Rough figures, taken from calculations and perturbed at random

| Formula | Symmetry | System | Functional | Remark | Result |
|---|---|---|---|---|---|
| β-Ga2O3 | C2/m | C on O's site next to Zr on Ga's site | approximate DFT-HSE06 | C_O–Zr_Ga(+5) has rearranged away from the named sites; C_O–Zr_Ga(+5) may not be converged | Eb (C_{O}•••• + Zr_{Ga}• -> (C_{O}–Zr_{Ga})•••••, positive = bound) -1.61 eV |
| wurtzite ZnO | - | Si dopant on a Zn site next to a N dopant on an O site | approximate DFT-HSE06 | - | Eb (EF at midgap, positive = bound) 1.79 eV |
| monoclinic InGaZnO₄ | P2/m, no. 10 | F in an interstitial position next to an Al dopant on a Ga site, modeled as an ordered alloy | approximate DFT-HSE06 | Al_Ga–F_i can rearrange into a lower defect; F_i can rearrange into a lower defect | Eb (EF at the CBM, positive = bound) 0.19 eV |
| 4H-SiC | - | Sc dopant on a Si site next to a Cl dopant on a C site | approximate DFT-HSE06 | - | Eb (neutral pair from neutral constituents, positive = bound) 3.75 eV |
| zircon-type HfSiO₄ | - | N dopant on an O site next to a La dopant on a Hf site | approximate DFT-HSE06 | - | Eb (La_{Hf}′ + N_{O}′ -> (La_{Hf}–N_{O})′′, positive = bound) -0.61 eV |
| monoclinic HfO₂ | P2₁/c, no. 14 | Cr diffusing interstitially, q = +3, unpaired electrons: 3 | approximate DFT-HSE06 | - | migration energy barrier along the [1 0 1] direction 1.97 eV |
| wurtzite GaN | P6₃mc, no. 186 | Si dopant on a Ga site next to a Fe dopant on a Ga site | approximate DFT-HSE06 | - | Eb (Fe_{Ga}′ + Si_{Ga}• -> (Fe_{Ga}–Si_{Ga})×, positive = bound) 0.84 eV |
| orthorhombic Si₂N₂O | Cmc2₁, no. 36 | N vacancy next to a F dopant on an O site | approximate DFT-HSE06 | F_O–v_N can rearrange into a lower defect; v_N can rearrange into a lower defect | Eb (EF at the CBM, positive = bound) -0.24 eV |
| wurtzite AlN | - | Al vacancy next to a Hf dopant on an Al site | approximate DFT-HSE06 | - | (-1/-2) CTL above the VBM 1.8 eV |
| beta-Si₃N₄ | P6₃/m, no. 176 | C dopant on a Si site next to a C dopant on a N site | approximate DFT-HSE06 | - | Eb (C_{N}• + C_{Si}• -> (C_{N}–C_{Si})••, positive = bound) 0.8 eV |
| monoclinic ordered Hf₀.₅Zr₀.₅O₂ | Pc, no. 7 | Hf vacancy next to a Ta dopant on a Hf site, modeled as an ordered alloy | approximate DFT-HSE06 | Ta_Hf–v_Hf(-5) may not be converged; some electrons of Ta_Hf(-4) may be the host's own; v_Hf can rearrange into a lower defect | Eb (EF at the CBM, positive = bound) -1.65 eV |
| zinc-blende BN | - | Mg dopant on a B site next to a C dopant on a N site | approximate DFT-HSE06 | - | (0/-1) CTL above the VBM 1.72 eV |